Estimates for ideal, clean interfaces

Formula & Theory & Remark & Work of separation W$_{sep}$ [J/m^2] \\
\hline
α-GaF$_3$(0001) with a hexagonal BeO(11$\bar{2}$0) overlayer & ML-estimated r2SCAN+rVV10 & - & 0.82 \\
cubic Laves phase NdMg$_2$(110) with a cubic Fe(110) overlayer & ML-estimated r2SCAN+rVV10 & - & 2.89 \\
BaNiO3(11-20) on top of AlF3(01-12) & ML-estimated r2SCAN+rVV10 & - & 2.11 \\
P63/mmc Mo2GaC(0001) on Pm-3m TiIr3(111) & ML-estimated r2SCAN+rVV10 & - & 5.68 \\
Pnma NiSi(001) on Pnma Sr2Si(100) & ML-estimated r2SCAN+rVV10 & this method failed a lab check: work of separation & 1.87 \\
β-Co(111) with an orthorhombic ZrPtGe(001) overlayer & ML-estimated r2SCAN+rVV10 & - & 3.48 \\
cubic CsHgF$_3$(110) with a monoclinic SrAl$_4$O$_7$(001) overlayer & ML-estimated r2SCAN+rVV10 & - & 2.04 \\
high-temperature BaGeO$_3$(001) with a rhombohedral AgScO$_2$(11$\bar{2}$0) overlayer & ML-estimated r2SCAN+rVV10 & - & 0.97 \\
rhombohedral KLaTe$_2$(0001) with a hexagonal Sr(0001) overlayer & ML-estimated r2SCAN+rVV10 & this method failed a lab check: work of separation & 0.44 \\
rhombohedral PdCoO$_2$(01$\bar{1}$5) with a monoclinic ZrTe$_3$(001) overlayer & ML-estimated r2SCAN+rVV10 & - & 1.29 \\
C2/m TaAs2(10-1) on Im-3m Li(111) & ML-estimated r2SCAN+rVV10 & - & 2.08 \\
tetragonal Zr$_3$GeO$_8$(101) with a trigonal Pr$_2$O$_2$S(01$\bar{1}$1) overlayer & ML-estimated r2SCAN+rVV10 & - & 1.56 \\
P63/mmc V2AlC(0001) on Pnma Ni3B(010) & ML-estimated r2SCAN+rVV10 & - & 5.67 \\
hexagonal Ru(10$\bar{1}$0) with a tetragonal Nb$_3$Si(100) overlayer & ML-estimated r2SCAN+rVV10 & - & 4.93 \\
P21212 Pd7Se4(100) on Pm-3m TmMg(100) & ML-estimated r2SCAN+rVV10 & - & 4.01 \\
orthorhombic BaB$_2$Se$_6$(001) with a cubic CsPbF$_3$(110) overlayer & ML-estimated r2SCAN+rVV10 & - & 0.3 \\
tetragonal PdHg(101) with a hexagonal NbSi$_2$(10$\bar{1}$1) overlayer & ML-estimated r2SCAN+rVV10 & - & 2.58 \\
Sc(0001)/B-terminated aluminium diboride-type TiB$_2$(0001) stack & ML-estimated r2SCAN+rVV10 & this method has passed no lab check, and failed one on pairs that react & 6.08 \\
B3 BeTe(110) with a pyrochlore Bi$_2$Ru$_2$O$_7$(110) overlayer & ML-estimated r2SCAN+rVV10 & this method failed a lab check: work of separation & 1.4 \\
I-42d CuAlSe2(110) on I-42d CuGaS2(110) & ML-estimated r2SCAN+rVV10 & - & 1.26 \\
cubic TlBr(110) with an orthorhombic SrZnO$_2$(001) overlayer & ML-estimated r2SCAN+rVV10 & - & 0.95 \\
CrB-type NiB(111) with a cubic Fe(110) overlayer & ML-estimated r2SCAN+rVV10 & - & 4.64 \\
trigonal CaZn$_2$P$_2$(0001) with a rhombohedral Ge$_4$As$_2$Te$_7$(0001) overlayer & ML-estimated r2SCAN+rVV10 & - & 0.48 \\
orthorhombic Ag$_3$AsS$_4$(010) with a monoclinic TaS$_3$(10$\bar{1}$) overlayer & ML-estimated r2SCAN+rVV10 & this method failed a lab check: work of separation & 0.28 \\
loellingite FeAs$_2$(010) with a cubic Si(110) overlayer & ML-estimated r2SCAN+rVV10 & - & 2.48 \\
tetragonal NbP(001) with a ζ-Fe2N-type V$_2$C(010) overlayer & ML-estimated r2SCAN+rVV10 & - & 4.45 \\
orthorhombic YGe$_3$(001) with a hexagonal Zr(0001) overlayer & ML-estimated r2SCAN+rVV10 & - & 3.11 \\
I4/mmm VNi3(112) on Fm-3m Au(111) & ML-estimated r2SCAN+rVV10 & - & 3.42 \\
cubic MgAl$_2$O$_4$(110) with a monoclinic CuAl(001) overlayer & ML-estimated r2SCAN+rVV10 & this method failed a lab check: work of separation & 1.64 \\
I4/mmm Y2BiO2(001) on Pnma ZrGe(110) & ML-estimated r2SCAN+rVV10 & - & 1.89 \\
CuZn(110)/N-terminated ε-Fe2N-type Ta$_2$N($\bar{1}$2$\bar{1}$1) stack & ML-estimated r2SCAN+rVV10 & this method has passed no lab check, and failed one on pairs that react & 2.64 \\
P63/mcm Zr5Ge3(10-10) on Pnma NdGaO3(100) & ML-estimated r2SCAN+rVV10 & this method failed a lab check: work of separation & 2.98 \\